Surrogate-model predictions for materials that may not exist

ML-r2SCAN run on yttrium hafnium iridium germanide (Y2HfIr4Ge3) (P-4m2) finished: elastic stiffness constant C66 = 90.0 GPa
ML-r²SCAN+rVV10 and r²SCAN run on Ag4ZrTe4 (I-42m) finished: elastic stiffness constant C66 = 18.0 GPa
ML-r2SCAN run on scandium manganese germanide (Sc5Mn4Ge) (P4/mmm) finished: elastic stiffness constant C66 = 48.4 GPa
ML-r2SCAN run on Ti-Au-Bi compound Ti2Au9Bi (P4/mmm) finished: elastic stiffness constant C66 = 33.0 GPa
ML-r2SCAN run on Sr-La-Ni-Ga compound SrLa2Ni4Ga2 (C2/m) finished: elastic stiffness constant C66 = 20.1 GPa
ML-r2SCAN run on Mg-Ti-Ru compound MgTi4Ru5 (P4/mmm) finished: elastic stiffness constant C66 = 84.8 GPa
ML-r2SCAN run on zirconium cobalt nitride (Zr4CoN2) (Cmcm) finished: elastic stiffness constant C66 = 130.2 GPa
ML-r²SCAN+rVV10 run on FrCs2TlAs2 (Ibam) finished: elastic stiffness constant C66 = 6.1 GPa
ML-r2SCAN run on V5Pt2Mo5 (C2/m) finished: elastic stiffness constant C66 = 94.8 GPa
ML-r2SCAN run on FeAs5 (Immm) finished: elastic stiffness constant C66 = 76.4 GPa
ML-r2SCAN run on BaSrIn3Ag4Sb (P4/mmm) finished: elastic stiffness constant C66 = 18.2 GPa
ML-r²SCAN+U run on magnesium vanadium oxide (MgV6O15) (Cm) finished: elastic stiffness constant C66 = 48.0 GPa
ML-r2SCAN run on lead mercury sulfide (PbHgS2) (C2/m) finished: elastic stiffness constant C66 = 15.0 GPa
ML-r2SCAN run on ReMnB4 (Pmma) finished: elastic stiffness constant C66 = 255.0 GPa
ML-r²SCAN+rVV10 run on Ag2(NH3)4SO4 (P-421c) finished: elastic stiffness constant C66 = 11.3 GPa
ML-r²SCAN+U run on TlCrWO6 (Pc) finished: elastic stiffness constant C66 = 144.6 GPa